Output of a DFT surrogate for possibly hypothetical materials (not first-principles results).

[ML-DFT-r2SCAN] TmBrO4 (Pnma): valence band DOS mass = 6.2 m0
[ML-DFT-r2SCAN] monoclinic FrRb2LaF6 (C2/m, monoclinic): valence band DOS mass = 13.6 m0